ML estimates for materials that may not exist

Calculations on Zr₇₉B₂₁ metallic glass (at.%) with ML-r2SCAN (remark: a learned potential made the glass) yield a formation energy relative to the pure elements of -0.10 eV per atom.
With ML-r2SCAN, we obtain for amorphous Fe68Co21Hf11 (remark: a learned potential made the glass) a formation energy relative to the pure elements of 0.03 eV per atom.
Calculations on amorphous Al71Si15P14 oxide with ML-r²SCAN+rVV10 (remark: a learned potential made the glass) yield a formation energy relative to the pure elements of -3.04 eV per atom.
Calculations on a-Ta₂O₅–ZrO₂ (51.5 mol% Ta₂O₅, 48.5 mol% ZrO₂) with ML-r²SCAN+rVV10 (remark: a learned potential made the glass) yield a formation energy relative to the pure elements of -3.21 eV per atom.